{"compound": "cubic Mn3ZnO", "space_group": "Pm-3m", "system": "Mn_Zn + Zn_Mn antisite pair, charge: 0", "method": "ML-r2SCAN", "antisite pair formation energy (nearby sites) [eV]": 1.20}
{"compound": "orthorhombic Mg4CaO5", "space_group": "Pmm2", "system": "Ca_Mg + Mg_Ca antisite pair, charge: 0", "method": "ML-r2SCAN", "antisite pair formation energy (nearby sites) [eV]": 0.07}
{"compound": "monoclinic Sc2O2Te", "space_group": "C2/m", "system": "Te_O + O_Te antisite pair, charge: 0", "method": "ML-r2SCAN", "antisite pair formation energy (nearby sites) [eV]": 5.83}
{"compound": "tetragonal Sr4Hf3O10", "space_group": "I4/mmm", "system": "Sr_Hf + Hf_Sr antisite pair, charge: 0", "method": "ML-r2SCAN", "antisite pair formation energy (nearby sites) [eV]": 3.91}
{"compound": "orthorhombic PbRu3O8", "space_group": "Immm", "system": "Ru_Pb + Pb_Ru antisite pair, charge: 0", "method": "ML-r2SCAN", "antisite pair formation energy (nearby sites) [eV]": 1.08}
{"compound": "rhombohedral Bi2Se3", "space_group": "R-3m", "system": "Bi_Se + Se_Bi antisite pair, charge: 0", "method": "ML-r2SCAN+rVV10", "antisite pair formation energy (nearby sites) [eV]": 2.18}
{"compound": "cubic InAl3P4", "space_group": "P-43m", "system": "Al_In + In_Al antisite pair, charge: 0", "method": "ML-r2SCAN+rVV10", "antisite pair formation energy (nearby sites) [eV]": -0.10}
{"compound": "rhombohedral MoTe", "space_group": "R-3", "system": "Te_Mo + Mo_Te antisite pair, charge: 0", "method": "ML-r2SCAN", "antisite pair formation energy (nearby sites) [eV]": 4.48}
{"compound": "orthorhombic MnCuRu4W2", "space_group": "Pbam", "system": "Ru_W + W_Ru antisite pair, charge: 0", "method": "ML-r2SCAN", "antisite pair formation energy (nearby sites) [eV]": -0.05}
{"compound": "Th2GeO6", "space_group": "P212121", "system": "Ge and Th on each other's sites, charge: 0", "method": "ML-r2SCAN", "antisite pair formation energy (nearby sites) [eV]": 3.96}
{"compound": "cubic Ta3Al", "space_group": "Pm-3n", "system": "Al_Ta + Ta_Al antisite pair, charge: 0", "method": "ML-r2SCAN", "antisite pair formation energy (nearby sites) [eV]": -0.06}
{"compound": "orthorhombic DyAl2N3", "space_group": "Cmc21", "system": "Al_Dy + Dy_Al antisite pair, charge: 0", "method": "ML-r2SCAN", "antisite pair formation energy (nearby sites) [eV]": 2.78}